# ML estimates (not first-principles results)

| formula | symmetry | case | functional | result |
|---|---|---|---|---|
| single-layer phosphorene/chromium (110) interface | - | - | ML-r2SCAN+rVV10 | Wad (unrelaxed) 5.05 J/m2 |
| tetragonal V2La4O | I4/mmm, #139 | (211) facet | ML-r2SCAN+rVV10 | surface energy σ 1.07 J/m2 |
| cubic Zn4K3RbF12 | Im-3, #204 | - | ML-r2SCAN | average electron effective mass 0.50 m0 |
| cubic CuMn8N | Pm-3m, #221 | - | ML-r2SCAN | orientation-averaged linear expansion coefficient α(300 K) 12.9 ppm/°C |